Estimates, from a fitted model

# ML-estimated Poisson ratio; ML-estimated Young's modulus [GPa]; ML-estimated formation enthalpy [eV/at.]; ML-estimated atomic volume [Å³]; ML-estimated coefficient of linear thermal expansion [ppm/K]
SrFeNiAs2 (space group No. 139) 0.29, 83, -0.65, 19.0, 15.2
Sr0.96Ba0.04Ga2Ge2O8 0.33, 81, -2.3, 14.9, 5.9
Ho2.7La0.3NbO7 0.27, 194, -3.6, 13.3, 9.2
Ti3Si0.73Ge0.27Sn2 0.25, 169, -0.57, 18.2, 11.3
Ni3P2 (space group No. 83) 0.34, 174, -0.52, 11.6, 12.8
MnRu 0.28, 264, -0.09, 13.4, 9.7
Mn0.83Tl1.17Pd2 (space group No. 123) 0.39, 74, -0.37, 16.8, 18.0
LaNi2SC 0.30, 140, -0.80, 15.0, 12.5
Hf4Ti6C7N3 0.19, 466, -1.3, 11.1, 8.0
SI6 (space group No. 62) 0.28, 12.5, 0.07, 41, 37.9
K2Na4PSb 0.24, 34.9, -0.51, 27, 33.4
MgAs 0.26, 76, -0.59, 22, 13.4
LuSi (space group No. 63) 0.21, 186, -0.9, 19.9, 10.4
Na2Zr3B3N2 0.20, 211, -1.0, 13.3, 9.9
YLu2TaO7 0.26, 219, -3.7, 12.9, 8.6
Zn7S2Se5 0.30, 80, -0.9, 22, 7.9
Ba3Al(ZrN)3 0.28, 93, -1.0, 22, 10.6
EuFe2As1.66P0.34 0.24, 100, -0.71, 18.0, 16.4
Hf0.94Y0.06O2 (space group No. 14) 0.29, 253, -3.9, 11.6, 6.3
As7.85P0.15S8.1 0.28, 17.8, -0.16, 25, 32.2
SrAl2In2O7 0.32, 133, -2.8, 13.4, 7.0
Mg3Cr2Sn18 (space group No. 227) 0.30, 64, -0.09, 25, 18.1
Fe0.92Ni0.08 (space group No. 194) 0.31, 186, -0.01, 11.9, 11.6
CsCl0.3Br0.7 (space group No. 221) 0.27, 22.0, -2.2, 39, 47.8